Estimated by a model fitted to DFT

Task: estimate the ML-estimated r2SCAN+rVV10 result for a film of Pm-3m LuPd(100) on R-3 BaSnF6(11-20) (remark: this method failed a lab check: work of separation).
Answer: interfacial work of separation 3.7 J/m²

Task: estimate the ML-estimated r2SCAN+rVV10 result for a film of P6_3mc ZnO(11-20) on I4_1/a SrMoO4(001).
Answer: interfacial work of separation 1.21 J/m²

Task: estimate the ML-estimated r2SCAN+rVV10 result for a film of I4_1md NbAs(101) on P-3m1 Ag2F(01-11).
Answer: interfacial work of separation 2.17 J/m²

Task: estimate the ML-estimated r2SCAN+rVV10 result for a film of Fddd TiGe2(010) on P4_2/nmc ZrO2(001) (remark: this method failed a lab check: work of separation).
Answer: interfacial work of separation 1.28 J/m²

Q: What does ML-estimated r2SCAN+rVV10 give for a film of P4mm PbTiO3(100) on C2/m SrBi2O4(100)?
A: The interfacial work of separation is 0.65 J/m².

Q: What does ML-estimated r2SCAN+rVV10 give for a film of Pm-3m TaIr3(100) on P-6m2 MoP(10-10)?
A: The interfacial work of separation is 4.56 J/m².

Q: What does ML-estimated r2SCAN+rVV10 give for a film of Pnma PtSi(101) on Fm-3m Ag(111)?
A: The interfacial work of separation is 2.14 J/m².

Q: What does ML-estimated r2SCAN+rVV10 give for a film of R-3m Ti5Al2C3(0001) on I4/mmm Pt2Si(112)?
A: The interfacial work of separation is 4.49 J/m².

Q: What does ML-estimated r2SCAN+rVV10 give for a film of Fm-3m Au(110) on P6_3/mmc Ti(0001)?
A: The interfacial work of separation is 4.12 J/m².

Q: What does ML-estimated r2SCAN+rVV10 give for a film of P4/mmm FePd(001) on P4/nmm LiOH(001) (remark: this method failed a lab check: work of separation)?
A: The interfacial work of separation is 0.63 J/m².

Task: estimate the ML-estimated r2SCAN+rVV10 result for a film of Immm V3B4(110) on Cmcm LaRh(010).
Answer: interfacial work of separation 2.46 J/m²

Task: estimate the ML-estimated r2SCAN+rVV10 result for a film of Pnma Sr3SiO(100) on Pa-3 MgTe2(110).
Answer: interfacial work of separation 1.97 J/m²

Task: estimate the ML-estimated r2SCAN+rVV10 result for Al(001) on YVO4(110) (zircon structure) (remark: this method failed a lab check: a work of adhesion's change between two substrates).
Answer: interfacial work of separation 0.91 J/m²

Q: What does ML-estimated r2SCAN+rVV10 give for a film of Pnma PdSi(111) on P-3m1 Pr2O3(0001) (remark: this method failed a lab check: work of separation)?
A: The interfacial work of separation is 1.37 J/m².

Task: estimate the ML-estimated r2SCAN+rVV10 result for a film of R-3m PtCoO2(01-12) on Fm-3m NiO(100) (remark: this method failed a lab check: work of separation).
Answer: interfacial work of separation 1.99 J/m²

Q: What does ML-estimated r2SCAN+rVV10 give for a film of Fm-3m SrS(100) on Pm-3m RbCaF3(110)?
A: The interfacial work of separation is 0.53 J/m².

Task: estimate the ML-estimated r2SCAN+rVV10 result for a film of P6_3/mcm Hf5Al3N(10-10) on Pm-3m LaMg(110).
Answer: interfacial work of separation 2.36 J/m²

Task: estimate the ML-estimated r2SCAN+rVV10 result for the Ag(001)/Ta2O5(100) interface (remark: this method failed a lab check: a work of adhesion's change between two substrates).
Answer: interfacial work of separation 0.74 J/m²

Task: estimate the ML-estimated r2SCAN+rVV10 result for Pm-3m LaCd(100) on Pm-3m NbRh3(110).
Answer: interfacial work of separation 4.23 J/m²

Q: What does ML-estimated r2SCAN+rVV10 give for a film of Fm-3m Yb(110) on Cmcm AgCuS(110) (remark: this method failed a lab check: work of separation)?
A: The interfacial work of separation is 2.31 J/m².

Task: estimate the ML-estimated r2SCAN+rVV10 result for a film of P-3m1 AgScSe2(10-10) on Pnma YCuS2(001).
Answer: interfacial work of separation 0.85 J/m²

Q: What does ML-estimated r2SCAN+rVV10 give for a film of Fm-3m ScS(100) on Fm-3m Co2MnSi(111)?
A: The interfacial work of separation is 2.35 J/m².

Q: What does ML-estimated r2SCAN+rVV10 give for a film of I4/mmm CaO2(001) on C2/m Lu2Si2O7(010)?
A: The interfacial work of separation is 0.99 J/m².

Q: What does ML-estimated r2SCAN+rVV10 give for a film of P-3m1 Ni2In3(10-10) on Pbca HfO2(010) (remark: this method failed a lab check: work of separation)?
A: The interfacial work of separation is 1.14 J/m².

Task: estimate the ML-estimated r2SCAN+rVV10 result for Fm-3m LuS(100) on Fm-3m CaF2(110) (remark: this method failed a lab check: work of separation).
Answer: interfacial work of separation 1.18 J/m²

Q: What does ML-estimated r2SCAN+rVV10 give for a film of P4/mmm PdHg(110) on I4/mcm TlInTe2(110) (remark: this method failed a lab check: work of separation)?
A: The interfacial work of separation is 1.04 J/m².

Task: estimate the ML-estimated r2SCAN+rVV10 result for Fm-3m LuS(100) on Fm-3m SrS(100) (remark: this method failed a lab check: work of separation).
Answer: interfacial work of separation 0.45 J/m²

Task: estimate the ML-estimated r2SCAN+rVV10 result for I41/amd Sn(110) on R-3m Bi2Te3(0001) (remark: this method failed a lab check: work of separation).
Answer: interfacial work of separation 0.35 J/m²

Task: estimate the ML-estimated r2SCAN+rVV10 result for a film of I4/mmm Ba2ZrS4(001) on P4_32_12 Y2Ge2O7(001).
Answer: interfacial work of separation 0.81 J/m²

Q: What does ML-estimated r2SCAN+rVV10 give for a film of Pnma BaCl2(100) on Fm-3m PbTe(100)?
A: The interfacial work of separation is 0.46 J/m².

Q: What does ML-estimated r2SCAN+rVV10 give for a film of Fddd TiSi2(010) on Pm-3m TmAu(110)?
A: The interfacial work of separation is 2.52 J/m².

Task: estimate the ML-estimated r2SCAN+rVV10 result for a film of Fm-3m SrF2(111) on Fm-3m Cs2GeF6(111).
Answer: interfacial work of separation 0.21 J/m²